These calculated values have been blurred a little, so none is exact

compound & symmetry & system & functional & result \\
\hline
InGaZnO4 & P2/m & first-neighbour pair formed by substitutional Mg on the Zn site and Al substituting for Ga, an ordered alloy & approximate HSE06 & E_B (neutral) 0.42 eV \\
monoclinic Ga2O3 & - & nearest-neighbor pair of a V_O vacancy and a Zn atom occupying a Ga site & approximate HSE06 & energy of the +1/-1 transition above the valence band top 2.81 eV \\